Surrogate-model predictions

cubic YP(100) on top of cubic Nb3Pt(100) by ML-estimated r2SCAN+rVV10 => work of interfacial separation 2.5 J m⁻²
P-6m2 MoP(0001) on Fm-3m LaBi(100) by ML-estimated r2SCAN+rVV10 => work of interfacial separation 2.4 J m⁻²